Surrogate-model predictions

compound & functional & remark & work of separation [J/m²] \\
\hline
hexagonal Hf$_5$Al$_3$N(10$\bar{1}$0) on top of cubic Ir(111) & ML-r²SCAN+rVV10 & - & 5.17 \\
NiGe(011)/La(111) interface & ML-r²SCAN+rVV10 & this method has passed no lab check, and failed one on pairs that react & 3.05 \\
α-silicon nitride-structured Si$_3$N$_4$(0001)/Ir(001) interface & ML-r²SCAN+rVV10 & this method failed its lab check & 2.31 \\
cubic ZrB$_{12}$(111) on top of hexagonal AuSn(0001) & ML-r²SCAN+rVV10 & - & 2.43 \\
R-3m NaErS2(10-11) on P-3m1 CaMg2N2(0001) & ML-r²SCAN+rVV10 & - & 0.73 \\
C2/c Cu6Sn5(100) on Pca21 ZrO2(110) & ML-r²SCAN+rVV10 & this method failed a lab check: work of separation & 0.98 \\
CsCl-type SmRh(111) on top of cubic NbRuSb(110) & ML-r²SCAN+rVV10 & this method failed a lab check: work of separation & 3.07 \\
AgMg(110) on Ta-ended TaN(0001) (tungsten carbide structure) & ML-r²SCAN+rVV10 & this method has passed no lab check, and failed one on pairs that react & 3.53 \\
cubic KTaO$_3$(110) on top of cubic SiC$_2$N$_4$(110) & ML-r²SCAN+rVV10 & - & 0.69 \\
P21/c NdS2(100) on P21/c Ca3WO6(001) & ML-r²SCAN+rVV10 & - & 1.42 \\
SrF$_2$(110)/Tl(0001) interface & ML-r²SCAN+rVV10 & this method failed a lab check: a work of adhesion's change between two substrates & 0.34 \\
tetragonal GeO$_2$(100) on top of rhombohedral PrAlO$_3$(01$\bar{1}$2) & ML-r²SCAN+rVV10 & - & 1.2 \\
monoclinic HfTe$_3$(001) on top of α-Po(100) & ML-r²SCAN+rVV10 & - & 0.53 \\
tetragonal LaOF(001) on top of trigonal SrZn$_2$As$_2$(10$\bar{1}$1) & ML-r²SCAN+rVV10 & - & 0.9 \\
La(111) on B-ended MgB2(10−14) (aluminium diboride structure) & ML-r²SCAN+rVV10 & this method has passed no lab check, and failed one on pairs that react & 2.48 \\
CsCl-type PrHg(110) on top of bcc K(110) & ML-r²SCAN+rVV10 & - & 0.68 \\